{"compound": "RhZrCa", "space_group": "P4/nmm", "method": "ML-r²SCAN", "average interband dielectric loss factor ε″ over the 800–2500 nm band": 22}